Task: estimate the ML-r2SCAN result for a dilute Ag solute in In (I4/mmm).
Answer: enthalpy of solution from the pure element 0.30 eV

Q: What does ML-r²SCAN+rVV10 with HSE06 band edges give for F-43m CdS(110) on Fm-3m NaCl(100), fit 2?
A: The VBM of the film relative to the substrate is 1.86 eV.